Rh2IrPd3Si4 [P-4m2] | ML-r2SCAN | ε″ (interband, 5 eV): 9